Estimated by a model fitted to DFT

KMgF3 (110) on Li2Te (111) by surrogate r2SCAN+rVV10 -> work of separation 0.56 J/m²
Co2FeAl (111) on Ti2Se (100) by surrogate r2SCAN+rVV10 -> work of separation 4.09 J/m²
CuS2 (110) on SrSnO3 (001) by surrogate r2SCAN+rVV10 (remark: this method failed a lab check: work of separation) -> work of separation 1.31 J/m²
HoTl (110) on YRh2 (110) by surrogate r2SCAN+rVV10 -> work of separation 3.33 J/m²
P-3m1 ZrTe2(0001) on P-6m2 LiPd(10-10) by surrogate r2SCAN+rVV10 -> work of separation 1.41 J/m²
LaNbO4 (22-1) on Zn3Mo2O9 (001) by surrogate r2SCAN+rVV10 -> work of separation 1.19 J/m²
NaBr (100) on PdP2O6 (010) by surrogate r2SCAN+rVV10 -> work of separation 0.27 J/m²
Ni (111) on NbAs (001) by surrogate r2SCAN+rVV10 -> work of separation 4.6 J/m²